Compound; Symmetry; Theory; Remark; Result
Zr7TiO24; Pc; ML-r2SCAN and HSE06; -; ε_∞ 3.6
amorphous Nb2O5-Y2O3 (47 mol% Y2O3, balance Nb2O5); -; ML-r2SCAN+rVV10; a learned potential made the glass; mass density ρ_m 5.0 g cm⁻³
La2SiO5(100)–Fe(110) interface; -; ML-r2SCAN+rVV10 with HSE06 band edges; -; E_c − E_F at the interface 2.3 eV
Fm-3m LaMg3(110) on Pnnm RuAs2(010); -; ML-r2SCAN+rVV10 with HSE06 band edges; this method failed a lab check; E_c − E_F at the interface 0.0 eV